{"formula": "Zr8Se13Br", "sg": "P-1", "xc": "ML-r²SCAN, from the Fermi surface", "average unscreened plasma frequency [eV]": 1.96}
{"formula": "cubic AlAs(110) on top of rhombohedral RbTmS2(10-14)", "xc": "ML-r²SCAN+rVV10", "remark": "this method failed a lab check", "work of interfacial separation [J/m²]": 0.59}
{"formula": "K14Ca7Th7TeS29", "sg": "P2/m", "xc": "ML-r²SCAN+rVV10", "me* [m₀]": 2.9}
{"formula": "hexagonal MnTe(10-12) on a hexagonal AlN(0001)A substrate", "xc": "ML-r²SCAN+rVV10 with HSE06 band edges", "VBO (MnTe − AlN) [eV]": 3.25}
{"formula": "a-Si0.74La0.26O1.314N0.371", "xc": "ML-DFT (r2SCAN)", "remark": "a learned potential made the glass", "estimated band gap Eg including band-tail states [eV]": 3.51}
{"formula": "Sc3Ca2SbTe8", "sg": "Cm", "xc": "ML-DFT (r2SCAN)", "ε∞": 10.7}
{"formula": "orthorhombic GeSe(100) on a SiC(110) [F-43m] substrate", "xc": "ML-r²SCAN+rVV10 with HSE06 band edges", "VBO (GeSe − SiC) [eV]": 0.88}
{"formula": "K4As2Se6·4H2O", "sg": "P21/c", "case": "(001) facet, from the bulk band edges", "xc": "ML-DFT (r2SCAN)", "IP [eV]": 4.70}
{"formula": "In0.5Ga0.5As0.9375P0.0625/In0.375Ga0.625As0.3125P0.6875 on a (001) GaAs substrate", "xc": "ML-HSE06 + SOC", "remark": "this method failed a lab check", "VBO (In0.5Ga0.5As0.9375P0.0625 − In0.375Ga0.625As0.3125P0.6875) [eV]": 0.41}
{"formula": "RuAs3", "sg": "P-1", "case": "As-site Si, at the allowed chemical potentials that minimize its formation energy", "xc": "ML-r²SCAN with HSE06 band edges", "remark": "further charges may be stable", "defect formation energy with EF halfway between the VBM and CBM [eV]": 0.49}
{"formula": "NbSiBMoSe6", "sg": "C2221", "case": "temperature: 300", "xc": "ML-r²SCAN+rVV10", "isotopically pure average lattice thermal conductivity at 300 K (r2SCAN, BTE) [W/m-K]": 23.6}
{"formula": "Mg3SeS2", "sg": "Fdd2", "xc": "ML-r²SCAN+rVV10", "remark": "without LO-TO splitting", "highest Γ-point phonon frequency [cm-1]": 368}
{"formula": "SiBiO3F", "sg": "P21/c", "case": "(010) facet", "xc": "ML-r²SCAN+rVV10", "E_surf [J/m²]": 0.54}
{"formula": "Ce(111)/Co2Si-structured Ni2Si(210)", "xc": "ML-r²SCAN+rVV10", "remark": "this method failed a lab check", "work of separation (WoS) [J/m²]": 3.47}
{"formula": "K3Y(PO4)2", "sg": "P-3m1", "xc": "ML-DFT (r2SCAN)", "me* [m₀]": 0.61}
{"formula": "K6Rb4Ac5Pu5Se8S12", "sg": "P2/m", "xc": "ML-r²SCAN+rVV10", "estimated VBM–CBM gap [eV]": 0.52}
{"formula": "Fe65Mo35 amorphous alloy", "xc": "ML-DFT (r2SCAN)", "remark": "a learned potential made the glass", "formation energy per atom [eV per atom]": 0.27}
{"formula": "PoSO4", "sg": "Pmc21", "xc": "ML-HSE06, on the structure from r²SCAN+rVV10", "electronic contribution to the relative permittivity at the HSE06 level": 4.14}
{"formula": "PtTe–ML BiOBr interface", "xc": "ML-r²SCAN+rVV10 with HSE06 band edges", "remark": "this method failed a lab check", "n-type Schottky barrier height [eV]": -0.04}
{"formula": "RbLiLa2S4", "sg": "Cmcm", "xc": "ML-r²SCAN+rVV10", "mh* [m₀]": 2.17}
{"formula": "CsK2TeBr", "sg": "Cmcm", "xc": "ML-r²SCAN+rVV10", "formation energy [eV per atom]": -1.53}
{"formula": "Fe(110)–ML BiOBr interface", "xc": "ML-r²SCAN+rVV10 with HSE06 band edges", "remark": "this method failed a lab check", "n-type Schottky barrier height [eV]": -0.56}
{"formula": "Na6Te4Pb3S2O24", "sg": "R3m", "xc": "ML-DFT (r2SCAN)", "mh* [m₀]": 5.6}
{"formula": "amorphous Al72Co25Hf3 oxynitride with 23% N", "xc": "ML-r²SCAN with HSE06's shift", "remark": "a learned potential made the glass; this method failed a lab check", "estimated optical band gap (Tauc) [eV]": 3.95}
{"formula": "bilayer AlTeI", "xc": "ML-r²SCAN+rVV10", "remark": "this method failed a lab check", "interlayer separation energy [J/m²]": 0.187}
{"formula": "In3BiSe6", "sg": "P-1", "case": "(001) facet", "xc": "ML-r²SCAN+rVV10", "IP [eV]": 5.85}
{"formula": "Ba7EuGaAsI6", "sg": "P4/nmm", "xc": "ML-r²SCAN+rVV10", "compression modulus [GPa]": 23.8}
{"formula": "AgSbS3/PbTiO3 on SrTiO3(001)", "xc": "an ML model of a dielectric-dependent hybrid + SOC", "remark": "this method failed a lab check", "CBO (PbTiO3 − AgSbS3) [eV]": 0.53}
{"formula": "Fe2Ir5Si", "sg": "Pbam", "case": "(100) surface", "xc": "ML-DFT (r2SCAN)", "vacuum work function [eV]": 4.75}
{"formula": "amorphous 78MgO-17.7Ta2O5-4.3B2O3 (mol%)", "xc": "ML-r²SCAN+rVV10", "remark": "a learned potential made the glass", "Young's modulus (Y) [GPa]": 117}
{"formula": "β-Al1.25In0.25Ga0.5O3/β-(Al0.625Ga0.375)2O3 on a (001) β-AlGaO3 substrate", "xc": "an ML model of a dielectric-dependent hybrid + SOC", "remark": "this method failed a lab check", "CBO (β-Al1.25Ga0.75O3 − β-Al1.25In0.25Ga0.5O3) [eV]": 0.54}
{"formula": "ThSiS4", "sg": "I41/amd", "case": "Si diffusion via vacancies, ion charge: 2, path: the easiest", "xc": "ML-r²SCAN+rVV10 on a learned potential's paths", "migration barrier Em [eV]": 1.45}